Estimated by a model fitted to DFT

{"formula": "R32 Ni3Se2(10-11) deposited on Pbcm PbO(100)", "xc": "surrogate r²SCAN+rVV10", "remark": "this method failed a lab check: work of separation", "work of separation per unit area [J/m²]": 0.34}
{"formula": "Pm-3n Nb3Te(110) on Cmcm CaTi2O4(001)", "xc": "surrogate r²SCAN+rVV10", "work of separation per unit area [J/m²]": 2.48}
{"formula": "R3c LiNbO3(11-20) on R-3c InF3(10-14)", "xc": "surrogate r²SCAN+rVV10", "work of separation per unit area [J/m²]": 1.57}
{"formula": "Fm-3m ThGe(100) deposited on P-6m2 TaN(10-10)", "xc": "surrogate r²SCAN+rVV10", "work of separation per unit area [J/m²]": 1.75}
{"formula": "Pm-3m Fe4N(111) on Fm-3m MgSe(100)", "xc": "surrogate r²SCAN+rVV10", "remark": "this method failed a lab check: work of separation", "work of separation per unit area [J/m²]": 1.51}
{"formula": "Pm-3m MgPd(110) deposited on R-3m YOF(0001)", "xc": "surrogate r²SCAN+rVV10", "remark": "this method failed a lab check: work of separation", "work of separation per unit area [J/m²]": 0.6}
{"formula": "Imm2 Cu2SnTe3(101) on Pmn21 Cu3PSe4(010)", "xc": "surrogate r²SCAN+rVV10", "remark": "this method failed a lab check: work of separation", "work of separation per unit area [J/m²]": 0.59}
{"formula": "I4/mmm SrGa4(112) deposited on R-3m HgIn(11-20)", "xc": "surrogate r²SCAN+rVV10", "work of separation per unit area [J/m²]": 1.21}